Si₂BAs in C222 | ML-r²SCAN | elastic shear modulus: 92 GPa
KNdTe₂ in R3̄m, Mg_Nd, at the chemical potential limit most favorable to the defect | ML-r2SCAN+rVV10 with HSE06 band edges (remark: further charges may be stable) | formation energy for E_F in the middle of the band gap: 0.33 eV
TiSi3 on amorphous HfSiO4 | ML-r²SCAN (remark: a learned potential made the glass; this method failed a lab check) | effective work function: 4.26 eV
YAl₂GaCo₅Cu₃ in R3 | ML-HSE06 | predicted energy gap: 0.00 eV
Sc₂Ga₃ (301) in Fdd2 | ML-r²SCAN | surface energy γ: 1.34 J m-2
cubic AlP(110) covered by palmierite-type Ba₃P₂O₈(0001) | ML-r2SCAN+rVV10 with HSE06 band edges | valence band discontinuity ΔE_v (positive if higher in Ba₃P₂O₈): 0.60 eV
SrCdAs₂O₇ in P1̄, Au_O, at the chemical potential limit most favorable to the defect | ML-r2SCAN with HSE06 band edges (remark: further charges may be stable) | formation energy for E_F in the middle of the band gap: 2.17 eV
In₀.₅Al₀.₁₂₅Ga₀.₃₇₅As/AlAs interface grown on Si₀.₇₅Ge₀.₂₅(001) | ML-HSE06 + spin-orbit coupling (remark: this method failed a lab check) | valence band discontinuity ΔE_v (positive if higher in In₀.₅Al₀.₁₂₅Ga₀.₃₇₅As): 0.67 eV
CsNbWN₄ in R3̄m | ML-HSE06 | predicted energy gap: 2.42 eV
HgZn7(O2)8 in Pnma | ML-r²SCAN | predicted energy gap: 1.84 eV
Na₂Li₃Tl₄V₃Cl₁₈ in P1̄ | ML-r2SCAN+U+rVV10 | hole effective mass: 6.3 m_e
KNbₓSb₁₋ₓO₃ (x = 0.5)/SrₓPb₁₋ₓTiO₃ (x = 0.5) interface grown on NdScO₃(001) | an ML model of a dielectric-dependent hybrid + spin-orbit coupling (remark: this method failed a lab check) | valence band discontinuity ΔE_v (positive if higher in KNb₀.₅Sb₀.₅O₃): -1.21 eV
mercury gallium telluride (HgGa₂Te₄) in I4̄ | ML-r2SCAN+rVV10 | hole effective mass: 0.47 m_e
InCoF₆ in P1̄ | ML-r2SCAN+U and HSE06 | static dielectric constant: 7.0
amorphous Ga₂₆As₁₅S₅₉ | ML-r2SCAN+D3 (remark: a learned potential made the glass) | formation energy: -0.45 eV/atom
Nb₃Pt in Pm3̄n | ML-r2SCAN, quasi-harmonic to first order | r2SCAN-calculated average linear thermal expansivity at room temperature: 6.7 ppm/°C
amorphous Ge₁₅As₃₄Te₁₈Se₃₃ | ML-r²SCAN (remark: a learned potential made the glass) | total dielectric constant (electronic + ionic): 13.4
CoGaB in Pmma | ML-r²SCAN | Drude plasma energy ħΩ_p: 4.08 eV
Pt₆Mg₅ in P2₁/m | ML-r²SCAN | predicted energy gap: 0.00 eV
La₅Ag₃ in Pnma | ML-r2SCAN, quasi-harmonic to first order | r2SCAN-calculated average linear thermal expansivity at room temperature: 12.9 ppm/°C
amorphous Zr63Cu26Ta11 | ML-r²SCAN (remark: a learned potential made the glass) | volumetric mass density: 7.92 g/cm3
Hf₄CoPt in I422 | ML-r²SCAN | elastic shear modulus: 27.0 GPa
La dissolved in Co (hcp) at 600 K | ML-r²SCAN | grain boundary segregation free energy: -1.81 eV
amorphous Si₀.₇₄La₀.₂₆O₁.₅₀₃N₀.₂₄₅ | ML-r²SCAN (remark: a learned potential made the glass) | formation energy: -2.84 eV/atom
cubic CaS(100) covered by cubic Rb₃AuO(100) | ML-r2SCAN+rVV10 with HSE06 band edges | valence band discontinuity ΔE_v (positive if higher in Rb₃AuO): 0.62 eV
MnCrGa2 in I4/mmm, (100) surface | ML-r²SCAN | WF: 4.43 eV
YbCuF₅ in C2/c | ML-r2SCAN+U | average electron effective mass: 31 m_e
arsenic (As) in I4₁/amd, isolated Mn solute atom | ML-r²SCAN | enthalpy of solution from the pure element: -0.36 eV
CsCl-type ErMg(110) grown on tetragonal Cu₂ZnGeS₄(103), lattice match 3 | ML-r2SCAN+rVV10 (remark: this method failed a lab check) | work of separation W_sep: 2.75 J m-2
SrBi2F8 in C2/m | ML-r²SCAN | optical dielectric constant: 3.05
amorphous Hf₄₆H₅₄ (2.777 g/cm3) | ML-r2SCAN+rVV10 (remark: a learned potential made the glass) | formation energy: -0.20 eV/atom
amorphous Si₀.₆Ca₀.₄O₁.₆/InAs | ML-r2SCAN with hybrid band edges (remark: a learned potential made the glass; this method failed a lab check) | conduction-band offset ΔE_c (Si₀.₆Ca₀.₄O₁.₆ relative to InAs): 4.33 eV